Surrogate-model predictions

With ML-HSE06, we obtain for an extra Ni atom between lattice sites as a nearest neighbour of the Ni-on-Sc substitution in bixbyite Sc2O3 a complex binding energy, Ni_Sc(+1) + Ni_i(+2) → Ni_Sc–Ni_i(+3) of 0.47 eV.
With ML-r2SCAN, we obtain for W_Si with a neighbouring V_Si in charge state +1 in Si (diamond-cubic) a diffusion barrier of 2.11 eV.